All values below are estimates from a machine-learned model of what the named method would give, not calculations or measurements. Some random noise has been added.

For the Pt_i defect bound to a vacancy with three Mg on neighbouring lattice sites in germanium, the ML-predicted HSE06 interstitial trapping energy (energy before capture minus energy after, neutral charge states throughout) is 2.6 eV.
The short answer is that the ML-predicted HSE06 incremental interstitial binding energy for vanadium at an interstitial site added to a vacancy decorated with one B on adjacent substitutional sites in diamond cubic Si (Fd3̄m, cubic) (remark: all defects neutral) is 4.1 eV.
The entry for a pair made of a Mn interstitial defect and substitutional vanadium in diamond-cubic Ge records the ML-predicted HSE06 binding energy (positive if they attract) (between neutral defects) as 2.02 eV.
The table lists the ML-predicted HSE06 binding energy (positive if they attract) (between neutral defects) for As on Te's site next to interstitial Zn in zinc-blende CdTe (F-43m) as 2.2 eV.
The trapping energy (energy released when the neutral cluster binds one more neutral interstitial) that ML-predicted HSE06 assigns to a vacancy decorated with four N on adjacent substitutional sites in Ge after capturing an interstitial vanadium atom is 2.4 eV.
